According to ML-HSE, Ta2SiWO10 [Cmmm] has an estimated bandgap energy of 2.88 eV.
According to ML-r²SCAN, Mg6Bi5Al [Immm] has an intraband plasma frequency of 4.80 eV.
According to ML-r2SCAN with HSE06's shift, amorphous Si0.04Sb0.22Te0.57Se0.17 (remark: a learned potential made the glass; this method failed a lab check) has an estimated Tauc bandgap E_g of 0.71 eV.
According to ML-r²SCAN, Ti3Ca on amorphous SiO2 (remark: a learned potential made the glass) has a rigid work of separation of 2.71 J m-2.
According to ML-r²SCAN, Ca2La3Nb10Ge5 [Pmmm] has an intraband plasma frequency of 2.75 eV.
According to ML-HSE, MgGeNb2N4 [P2/m] has an estimated bandgap energy of 0.00 eV.
According to ML-r²SCAN, Ti4NbAl [P21/m] has an intraband plasma frequency of 2.11 eV.
At the ML-r2SCAN+rVV10 level, 2L-Mo6AgTe6 (remark: this method failed a lab check) shows a reversible work of separation per unit interface area of 0.348 J m-2.
According to ML-r2SCAN+rVV10 with HSE06 band edges, a cubic Ta3Al2C(110)/hexagonal cadmium selenide (11-20) Schottky contact (remark: this method failed a lab check) has an n-type SBH of -0.20 eV.
At the ML-r²SCAN level, Ca2RhPtZn [Imm2] shows an estimated bandgap energy of 0.00 eV.
According to ML-HSE, O-site C in Rh2O3(II) (remark: further charges may be stable) has a (-/0) level relative to the valence band maximum of 1.18 eV.
According to ML-r²SCAN, crystalline ZrOsC2 on amorphous Al2O3 (remark: a learned potential made the glass; this method failed a lab check) has a Φ_m,eff of 4.09 eV.
According to ML-r2SCAN with HSE06's shift, amorphous Al0.58P0.42O1.92 (remark: a learned potential made the glass; this method failed a lab check) has an estimated Tauc bandgap E_g of 6.84 eV.
According to ML-r²SCAN, HfSn11O24 [Pmmm] has a hole effective mass m_h* of 1.86 mₑ.
At the ML-GGA-PBEsol level, Ca5Y10Al2In4Bi3 [P-6m2] shows an electron-phonon resistivity at 300 K of 125 μΩ-cm.
At the ML-r²SCAN level, a neutral missing N atom in Ti4NbN4 [I4/m] (N-rich) shows a defect formation enthalpy ΔH_f of 3.56 eV.
At the ML-r2SCAN with HSE06's shift level, amorphous Si63B20Ti10Al7 oxide (remark: a learned potential made the glass; this method failed a lab check) shows an estimated Tauc bandgap E_g of 4.92 eV.
At the ML-r2SCAN+rVV10 with HSE06 band edges level, monolayer WS2 on Ir(100) (remark: this method failed a lab check) shows an n-type SBH of 0.94 eV.
At the ML-r²SCAN level, Hg2P2O7·2H2O [P-1] shows a low-frequency dielectric constant of 8.4.
At the ML-r2SCAN and HSE06 level, Cs2ZrAs2O6 [P-3m1] shows an optical dielectric constant of 3.31.
At the ML-r²SCAN level, KZnGaP2 [I-4m2] (at 300 K) shows an isotope-pure lattice thermal conductivity (LTC) of 3.2 W/m·K.
According to ML-HSE, As vacancy in BeCdSi2As4 [I-4] (remark: further charges may be stable) has a (0/+) level relative to the valence band maximum of 0.42 eV.
At the ML-r2SCAN on a learned potential's paths level, vacancy-mediated Mn self-diffusion in Mn6Co5 [Ibam] (path: the easiest) shows a migration energy of 1.13 eV.
According to ML-HSE, CsPaCdCuTe4 [R3m] has an estimated bandgap energy of 1.71 eV.